These notes report only estimates from a machine-learned model of what the named methods would give, not calculations or measurements. Some random noise has been added.

We consider zinc-blende AlAs in which an empty Al lattice site has captured an extra vanadium atom between lattice sites, for which the ML-HSE06 defect binding energy (pair and separate parts all uncharged, positive means bound) is about 4.62 eV.
The ML-HSE06 complex binding energy (sum of the two neutral formation energies minus that of the neutral pair) for the La_Ge substitutional defect in the first coordination shell of an extra Au atom between lattice sites in quartz-type GeO2 is 2.0 eV.
If ML-HSE06 is used for monolayer MoS2 containing the Ni adatom and a single Mn atom replacing Mo as nearest neighbours, the resulting defect binding energy (pair and separate parts all uncharged, positive means bound) is 1.74 eV.
Q: What is the ML-HSE06 defect-defect binding energy for the nearest-neighbour pair of the Te-on-O substitution and substitutional Ni on the Mg site in MgO (Fm-3m) (remark: all defects neutral)? A: 1.41 eV.
In the case of a pair of adjacent defects in litharge-type SnO comprising B at an interstitial site and Ga on the Sn sublattice, the binding energy (cost of moving the two defects far apart, all species neutral) from ML-HSE06 is 1.62 eV.
System: a single B atom replacing Si directly beside the Ge-on-Si substitution in α-quartz SiO2 (remark: all defects neutral); functional: ML-HSE06; binding energy: 1.84 eV.
We report the ML-HSE06 binding energy (separated minus paired, all defects neutral) for substitutional O on the N site and interstitial Mo in adjacent positions in the cubic BN lattice as about 2.3 eV.
Within the ML-HSE06 approximation, the binding energy (drop in energy from two distant neutral defects to one neutral pair) for a pair of adjacent defects in 3C-SiC comprising F on the C sublattice and one Zn atom in an interstitial position takes the value 2.8 eV.
For the association energy (energy released on pairing, with all species neutral) for a pair of adjacent defects in LaAlO3 (R-3c) comprising Au at an interstitial site and one Co atom in place of a host Al atom, the ML-HSE06 value is 0.3 eV.
For one F atom in place of a host O atom directly beside an extra Ti atom between lattice sites in GeO2 (P3121), we find the ML-HSE06 pair binding strength (energy by which the neutral pair lies below its separate neutral constituents) to be about -0.1 eV.
The ML-HSE06 number for the pair binding energy of Mo substituting for Ti paired with the Na_i defect at nearest-neighbour distance in rutile TiO2 (remark: all defects neutral) is 2.4 eV.
The short answer is that the ML-HSE06 binding energy (energy released when two neutral defects form a neutral pair) for BN (F-43m) containing the Cl_i defect and a single Li atom replacing B as nearest neighbours is 4.2 eV.
ML-HSE06 | the nearest-neighbour pair of one Mo atom in an interstitial position and the Cr interstitial in bulk 2H-MoS2 (remark: all defects neutral) | binding energy | 1.9 eV
Modelling a single C atom replacing B paired with a single Nb atom replacing B at nearest-neighbour distance in zinc-blende BAs with ML-HSE06, one finds that the pair binding energy (neutral charge states, negative if unbound) is 0.6 eV.
